- Ge₅TiU₃ (space group P6₃/mcm): ML-DFT-PBEsol predicted band gap 0.0 eV
- FeMn₂Se₄Si (space group I-42m), temp. 300 K: ML-DFT-r2SCAN isotopically pure lattice thermal conductivity 4 W/(m K)